# Predictions of a model fitted to DFT for real and hypothetical materials (not calculations)

Task: estimate the ML-r²SCAN+rVV10 result for trigonal SrMg<sub>2</sub>N<sub>2</sub>(0001) with a hexagonal La<sub>10</sub>Si<sub>8</sub>O<sub>3</sub>(10-10) overlayer (remark: this method failed a lab check).
Answer: work of separation per unit area 1.24 J m⁻²